According to ML-DFT-r2SCAN, Ag6InNi2 (P-1) has a spectral width of the indefinite-permittivity range of 0.000 eV.
At the ML-r2SCAN+rVV10 level, PbSbTeSeI (R-3m, no. 166) shows a predicted direct band gap with SOC of 0.38 eV.